Surrogate-model predictions

estimated r2SCAN+rVV10 run on P6/mmm ScB2(10-11) on Cmcm Nb2B3(010) finished: work of separation = 3.42 J/m²
estimated r2SCAN+rVV10 run on Pnma PdGe(111) on P42/nmc ZrO2(101) (remark: this method failed a lab check: work of separation) finished: work of separation = 0.97 J/m²
estimated r2SCAN+rVV10 run on Pm-3m NiAl(110) on R-3m RbSmS2(11-20) (remark: this method failed a lab check: work of separation) finished: work of separation = 0.98 J/m²
estimated r2SCAN+rVV10 run on LiPb (112̄0) [R3̄m] on an YNiSb (110) [F4̄3m] substrate (remark: this method failed a lab check: work of separation) finished: work of separation = 1.45 J/m²
estimated r2SCAN+rVV10 run on Pnma SrIn2O4(001) on F-43m LiZnN(110) finished: work of separation = 1.58 J/m²
estimated r2SCAN+rVV10 run on Na (110) [Im3̄m] on a VB₂ (101̄2) [P6/mmm] substrate finished: work of separation = 1.63 J/m²
estimated r2SCAN+rVV10 run on V (100) [Im3̄m] on a PdHg (111) [P4/mmm] substrate finished: work of separation = 3.64 J/m²
estimated r2SCAN+rVV10 run on Sr₂SnS₄ (100) [Ama2] on a ZrO₂ (110) [Fm3̄m] substrate finished: work of separation = 0.83 J/m²